Estimates from a network trained on simulations for possibly hypothetical materials:

Within ML-r²SCAN with HSE06 band edges, substitutional Al on the Ca site in ordered Ca₀.₅Ba₀.₅O (P3m1) (remark: further charges may be stable) is found to have a (+1/0) donor level above the valence band of 4.04 eV.
Within ML-HSE06, substitutional Cl on the Se site in BiRhSe (P2₁3) (remark: further charges may be stable) is found to have a (+1/0) donor level above the valence band of 0.67 eV.
Within ML-HSE06, Cd on Cu's site in CuGaS2 (I-42d) (remark: further charges may be stable) is found to have a (+1/0) donor level above the valence band of 2.13 eV.
Interstitial Li in BiV3O9 (P21/m) was studied in ML-r²SCAN with HSE06 band edges (remark: further charges may be stable), where its (+1/0) donor level above the valence band equals 2.59 eV.
A vacant O site in ordered Sr₀.₅Ca₀.₅HfTa₂O₆ (Pmm2) was studied in ML-DD-RSH-CAM (remark: further charges may be stable), where its (+1/0) donor level above the valence band equals 0.55 eV.
Within ML-HSE06, a native Cd interstitial in ordered Mg₀.₅Cd₀.₂₅Hg₀.₂₅S (Cc) (remark: further charges may be stable) is found to have a (+1/0) donor level above the valence band of 2.30 eV.
Within ML-HSE06, Si on B's site in Ag2GaBSe4 (I-4) (remark: further charges may be stable) is found to have a (+1/0) donor level above the valence band of 1.87 eV.
Within ML-r²SCAN with HSE06 band edges, substitutional Br on the Te site in SrTe₂ (C2/c) (remark: further charges may be stable) is found to have a (+1/0) donor level above the valence band of 0.43 eV.